| Crystal | Method | Remark | φ_Bn [eV] |
|---|---|---|---|
| MoP/GaN(0001) interface | ML-r²SCAN with HSE06 band edges | this method failed a lab check | 0.99 |
| PdCoO2 on GaN(0001) | ML-r²SCAN with HSE06 band edges | this method failed a lab check | 0.63 |
| Fe3Si on AlGaSb2(110) | ML-r²SCAN with HSE06 band edges | this method failed a lab check | 0.34 |
| TiS on β-Ga2O3(100) | ML-r²SCAN with HSE06 band edges | this method failed a lab check | 0.07 |
| Nb3Ga2/Si(100) interface, with Al segregation | ML-r²SCAN with HSE06 band edges | this method failed a lab check | 0.38 |
| Pt2Ga3/GaAs(110) interface | ML-r²SCAN with HSE06 band edges | this method failed a lab check | 0.77 |
| Ta2AlC/Si(100) interface, with Ca segregation | ML-r²SCAN with HSE06 band edges | this method failed a lab check | 0.19 |
| ScRe2/AlSb(110) interface | ML-r²SCAN with HSE06 band edges | this method failed a lab check | 0.72 |
| CuAl on O-terminated diamond(110) | ML-r²SCAN with HSE06 band edges | this method failed a lab check | 3.48 |
| Yb3Si5/ZnO(0001) interface | ML-r²SCAN with HSE06 band edges | this method failed a lab check | -0.58 |
| Ni4B3/diamond(111) interface | ML-r²SCAN with HSE06 band edges | this method failed a lab check | 4.44 |
| Ru2B3/N-terminated diamond(100) interface | ML-r²SCAN with HSE06 band edges | this method failed a lab check | 3.25 |
| PdPb2/c-BN(001) interface | ML-r²SCAN with HSE06 band edges | this method failed a lab check | 3.02 |
| PdGa/ZnO(000-1) interface | ML-r²SCAN with HSE06 band edges | this method failed a lab check | 0.16 |
| Ti3Rh5/N-terminated diamond(100) interface | ML-r²SCAN with HSE06 band edges | this method failed a lab check | 3.41 |
| Ta2AlC/3C-SiC(110) interface | ML-r²SCAN with HSE06 band edges | this method failed a lab check | 0.36 |
| Zr3Cu4Si2/diamond(100) interface | ML-r²SCAN with HSE06 band edges | this method failed a lab check | 3.91 |
| VP4 on β-Ga2O3(-201) | ML-r²SCAN with HSE06 band edges | this method failed a lab check | 0.26 |
| Zr5Te4 on AlN(0001) | ML-r²SCAN with HSE06 band edges | this method failed a lab check | 1.75 |
| ErPt2/GaN(10-10) interface | ML-r²SCAN with HSE06 band edges | this method failed a lab check; 4f levels left out | 1.35 |
| MgIr2/AlGaSb2(001) interface | ML-r²SCAN with HSE06 band edges | this method failed a lab check | 0.44 |
| SnP3/F-terminated diamond(111) interface | ML-r²SCAN with HSE06 band edges | this method failed a lab check | 0.99 |
| MoIr3/c-BN(001) interface | ML-r²SCAN with HSE06 band edges | this method failed a lab check | 3.56 |
| TiRu/AlSb(001) interface | ML-r²SCAN with HSE06 band edges | this method failed a lab check | 1.07 |